Values estimated by a neural network (not first-principles results).

formula	symmetry	functional	result
Al1 Ge4 Se6	No. 1	ML-r²SCAN+rVV10 shifted to the HSE06 gap	static electronic birefringence 0.38
Cs2HfSnS4	Pmn21	ML-r²SCAN + spin-orbit coupling	r2SCAN E_g w/ SOC 2.31 eV